Mg2Al2Ge2S (0001) (R-3m, No. 166) was studied in ML-r2SCAN+rVV10, where its surface energy per unit area equals 0.82 J/m^2. Within ML-r²SCAN, amorphous Fe–B–C (66 at.% Fe, 30 at.% B and 4 at.% C) (remark: a learned potential made the glass) is found to have a mass density ρm of 7.08 g cm⁻³.